Surrogate-model predictions

Q: What does estimated r²SCAN+rVV10 give for a film of Al(001) on WB(110) (remark: this method has passed no lab check, and failed one on pairs that react)?
A: The work of separation is 2.87 J m⁻².

Task: estimate the estimated r²SCAN+rVV10 result for the Cu3Al(001) (Pmmn)/LaCu2(0001) (P6/mmm) interface.
Answer: work of separation 2.81 J m⁻²